Estimated by a model fitted to DFT

InGaZnO4 [P2/m], Re on the Ga site paired with Sn substituting for Ga, an ordered alloy / ML-estimated HSE06 (remark: shallow levels aren't counted) / thermodynamic charge transition level (+5/+4) from the valence band 0.93 eV
beta-Ga2O3 [C2/m], Na substituting for Ga immediately neighbouring one Hf atom in place of a host Ga atom / ML-estimated HSE06 (remark: shallow levels aren't counted) / location of ε(+2/+1) above the valence band edge 0.28 eV